Formula & Symmetry & System & Functional & Result \\
\hline
LiY6Al3S14 & P-42m & (102) surface & an ML model of the study of adsorption in HSE06+D4 (starting from r2SCAN's structures) & adsorption energy of S by HSE06+D4 -0.47 eV \\
orthorhombic WN5P & Pna21 & - & ML-r2SCAN+U and HSE06 & static permittivity 11.0 \\